Output of a DFT surrogate for materials that may not exist (not calculations)

With an ML model of the study of adsorption in HSE06 (starting from r2SCAN's structures), we obtain for the (120) face of Cr₄Ga [No. 87] an adsorption energy E_ads of OH calculated with the HSE06 hybrid functional of -1.38 eV.

With ML-r2SCAN, we obtain for Zr₃TiGaFe₃ [No. 59] a bulk modulus B of 114 GPa.

With ML-r2SCAN, we obtain for Mg₂BeO₃ [No. 36] an ion-clamped dielectric constant (r²SCAN) of 2.85.

With ML-r2SCAN+rVV10, we obtain for Hf₂SeS₃ [No. 166] an enthalpy of formation of -1.74 eV/atom.

With ML-r2SCAN, we obtain for amorphous Al₂O₃ covered by Hf₃Ta (remark: a learned potential made the glass; this method failed a lab check) an effective work function of 3.66 eV.

With ML-r2SCAN, we obtain for Ca2Ta6Ga6Ge3Rh7 [Ibam] a shear modulus of elasticity of 65 GPa.

With ML-HSE06, we obtain for LuCuHfS₄ [No. 91] an estimated Eg of 1.34 eV.

Calculations on AgMg(110) in contact with SrSnO₃(001) with ML-r2SCAN+rVV10 (remark: this method failed a lab check) yield an interfacial work of separation of 1.89 J/m2.

Calculations on the tetragonal Ti₅Te₄(100)/cubic SrN₂O₆(111) interface with ML-r2SCAN+rVV10 (remark: this method failed a lab check) yield an interfacial work of separation of 0.93 J/m2.

With ML-r2SCAN+U, we obtain for the (01-12) surface of Cr2(SeO4)3 [R-3] (from the bulk band edges) an E_vac − E_VBM of 8.74 eV.

With ML-r2SCAN+D3, we obtain for Ge₀.₁₉Te₀.₅S₀.₃₁ glass (remark: a learned potential made the glass) an estimated energy gap excluding band tails of 1.24 eV.

With ML-r2SCAN, we obtain for CaHgBi4Se4S4 [P-4] an ion-clamped dielectric constant (r²SCAN) of 11.6.